# Learned estimates of DFT results for real and hypothetical materials (not first-principles results)

With ML-HSE06 on a learned potential's paths, we obtain for migration of the Zn vacancy in ZnBeSe2 [I-42d] (ion charge: 2, path: the easiest) an activation energy for migration of 1.0 eV.
Calculations on P_i migration in InPO4 [Imma] (ion charge: 2, path: the easiest) with ML-HSE06 on a learned potential's paths yield an activation energy for migration of 1.2 eV.
With ML-r²SCAN on a learned potential's paths, we obtain for migration of the Si vacancy in ordered ZrGe0.25Si0.75 [P2_1/m] (path: the easiest) an activation energy for migration of 1.1 eV.
Calculations on Ge_i migration in TaNiGe3 [Cmmm] (path: the easiest) with ML-r²SCAN on a learned potential's paths yield an activation energy for migration of 0.4 eV.
With ML-HSE06 on a learned potential's paths, we obtain for Fe migration by the interstitial mechanism in Fe2MgSiN4 [I-4] (charge: 2, path: the easiest) an activation energy for migration of 1.2 eV.
With ML-HSE06 on a learned potential's paths, we obtain for migration of the Si vacancy in Li2ZnSiS4 [I-4] (ion charge: 1, path: the easiest) an activation energy for migration of 1.4 eV.
With ML-HSE06 on a learned potential's paths, we obtain for O migration by the vacancy mechanism in Cd2TiO4 [P4322] (charge: -2, path: the easiest) an activation energy for migration of 0.7 eV.
With ML-HSE06 on a learned potential's paths, we obtain for migration of the O vacancy in Ga3BO6 [R-3] (ion charge: -2, path: the easiest) an activation energy for migration of 1.2 eV.
Calculations on migration of the Y vacancy in YGaO3 [Pnma] (ion charge: 3, path: the easiest) with ML-r²SCAN on a learned potential's paths yield an activation energy for migration of 3.5 eV.
Calculations on migration of the O vacancy in HfV4O6 [C2/m] (ion charge: -2, path: the easiest) with ML-r²SCAN+U on a learned potential's paths yield an activation energy for migration of 1.6 eV.
With ML-r²SCAN on a learned potential's paths, we obtain for Zn_i migration in ZnScGaO4 [R3m] (ion charge: 2, path: the easiest) an activation energy for migration of 0.5 eV.
Calculations on Y_i migration in Ca2Y2O5 [P-1] (ion charge: 2, path: the easiest) with ML-r²SCAN on a learned potential's paths yield an activation energy for migration of 1.7 eV.